Estimates, from a fitted model

ML-estimated atomic volume [Å³]
RbLaTiO4 = 15.01
Y4Ge2S3O7 = 15.10
Ce4Ti5Si4S22 = 21.0
Mg0.9Ni0.1O = 9.33
Cd4SnS6 = 23.0
AlHg = 19.69
NbH4C3N2F6 = 11.45
CrCsTe3Zn = 32.5
Sr4ZrRuO8 [Cmmm] = 14.23
NaSi0.72Ge0.28 = 24.3
tetragonal Cs4HgI6 [P4nc] = 48.9
KCrW2O8 = 14.61
Rb2SiP4H2O14 = 13.24
CdCuSeF = 16.64
tetragonal NiP2O4 [P42/mbc] = 12.14
LaScBeS4 = 20.3